Surrogate-model predictions

According to ML-estimated r2SCAN+rVV10, a hexagonal TiSe(10-10)/TiSi2(001) [Cmcm] junction has a work of separation (WoS) of 1.83 J m-2.
According to ML-estimated r2SCAN+rVV10, I4/mmm TiGa3(001) on Fd-3m Bi2Ru2O7(100) has a work of separation (WoS) of 2.61 J m-2.
According to ML-estimated r2SCAN+rVV10, a tetragonal TiGa3(112)/rhombohedral PdCoO2(01-15) junction has a work of separation (WoS) of 3.09 J m-2.
At the ML-estimated r2SCAN+rVV10 level, Pm-3m NdCd(100) on Pnma BaCl2(001) (remark: this method failed a lab check: work of separation) shows a work of separation (WoS) of 0.71 J m-2.
According to ML-estimated r2SCAN+rVV10, P63/mmc Ti(10-10) on R3m InSe(0001) (remark: this method failed a lab check: work of separation) has a work of separation (WoS) of 2.3 J m-2.
At the ML-estimated r2SCAN+rVV10 level, a cubic K3OI(100)/cubic PbTe(100) junction shows a work of separation (WoS) of 0.81 J m-2.
At the ML-estimated r2SCAN+rVV10 level, a hexagonal Nb3Te4(10-10)/trigonal SrZn2As2(0001) junction (remark: this method failed a lab check: work of separation) shows a work of separation (WoS) of 0.95 J m-2.
At the ML-estimated r2SCAN+rVV10 level, P4/mbm Mo3B2(100) on P63/mmc NiAs(10-10) shows a work of separation (WoS) of 3.32 J m-2.
At the ML-estimated r2SCAN+rVV10 level, a W(100) [Im-3m]/hexagonal TiB2(10-11) junction shows a work of separation (WoS) of 4.91 J m-2.
At the ML-estimated r2SCAN+rVV10 level, I41/amd TaBO4(100) on Fm-3m Li2O(111) shows a work of separation (WoS) of 1.53 J m-2.
According to ML-estimated r2SCAN+rVV10, Mo-terminated MoB2(0001) with an AgMg(110) overlayer (remark: this method has passed no lab check, and failed one on pairs that react) has an interfacial cleavage energy of 3.07 J m-2.
At the ML-estimated r2SCAN+rVV10 level, an orthorhombic HfTe5(010)/cubic Pd(110) junction shows a work of separation (WoS) of 1.92 J m-2.
According to ML-estimated r2SCAN+rVV10, Pm-3m NbIr3(110) on P-4m2 AlInP2(001) [zincblende (100)] (remark: this method failed a lab check: work of separation) has a work of separation (WoS) of 2.92 J m-2.
At the ML-estimated r2SCAN+rVV10 level, a tetragonal IrO2(100)/cubic CaF2(110) junction (remark: this method failed a lab check: work of separation) shows a work of separation (WoS) of 1.02 J m-2.
According to ML-estimated r2SCAN+rVV10, I41/a SrMoO4(001) on R-3m CaCN2(01-12) has a work of separation (WoS) of 0.71 J m-2.
According to ML-estimated r2SCAN+rVV10, R-3m LaCuO2(01-12) on Cmcm Sr3Sn2O7(100) has a work of separation (WoS) of 0.83 J m-2.